Q: What does ML-HSE give for Na3IO5 (space group P4/nmm)?
A: The high-frequency relative permittivity is 2.6.

Q: What does ML-r²SCAN give for La3ZnGa4As3S16 (space group C2)?
A: The r2SCAN electronic dielectric constant is 6.3.

Task: estimate the ML-HSE result for Dion–Jacobson layered perovskite RbPb2Nb3O10.
Answer: high-frequency relative permittivity 5.0

Q: What does ML-r2SCAN+U and HSE06 give for U3Mn5CuO18 (space group P-1)?
A: The high-frequency relative permittivity is 5.7.

Task: estimate the ML-HSE result for MgCaTi2O6 (space group Amm2).
Answer: high-frequency relative permittivity 4.1

Task: estimate the ML-r²SCAN result for SrGe7P10 (space group P4/m).
Answer: high-frequency relative permittivity 11

Task: estimate the ML-r2SCAN+U and HSE06 result for Mn3B7O13Br (space group F-43c).
Answer: high-frequency relative permittivity 3.2

Task: estimate the ML-r2SCAN+U and HSE06 result for CrF3·9H2O (space group R3).
Answer: high-frequency relative permittivity 2.1

Q: What does ML-r²SCAN give for sodium wolframate (Na2WO4) (space group R-3)?
A: The high-frequency relative permittivity is 2.5.

Task: estimate the ML-r2SCAN+U and HSE06 result for FeBi2O4 (space group P-1).
Answer: high-frequency relative permittivity 5.6

Q: What does ML-r²SCAN give for RbScSnSe4 (space group P21)?
A: The r2SCAN electronic dielectric constant is 5.5.

Q: What does ML-r²SCAN give for TlInF6 (space group R-3)?
A: The r2SCAN electronic dielectric constant is 2.5.

Task: estimate the ML-r2SCAN+U result for PrCu3Li4O12 (space group Cc).
Answer: high-frequency relative permittivity 6.4

Q: What does ML-r²SCAN give for Li2InRhF8 (space group P21212)?
A: The high-frequency relative permittivity is 2.6.

Task: estimate the ML-HSE result for NiVO4 (space group C2/m).
Answer: high-frequency relative permittivity 6.6

Task: estimate the ML-r²SCAN result for Fr9Cs3Sn4F28 (space group P1).
Answer: high-frequency relative permittivity 2.2

Q: What does ML-PBE0 give for Ba3TiGe2O8 (space group P-1)?
A: The high-frequency relative permittivity is 3.7.

Q: What does ML-r²SCAN give for KPbVO4 (space group Pnma)?
A: The high-frequency relative permittivity is 3.9.

Task: estimate the ML-HSE result for CrAs4IrPb2O14 (space group P-1).
Answer: high-frequency relative permittivity 3.9

Q: What does ML-r2SCAN and r2SCAN+rVV10 give for LiF (space group Fm-3m)?
A: The high-frequency relative permittivity is 2.0.

Task: estimate the ML-HSE result for Ba2CaAl2P4 (space group C2/m).
Answer: high-frequency relative permittivity 7.9

Task: estimate the ML-r²SCAN result for PrDy2ClO3F2 (space group R3).
Answer: high-frequency relative permittivity 3.5

Task: estimate the ML-r²SCAN result for Ca3SeS2 (space group P-3m1).
Answer: r2SCAN electronic dielectric constant 4.7

Q: What does ML-HSE give for MoBr2 (space group P21/c)?
A: The high-frequency relative permittivity is 5.1.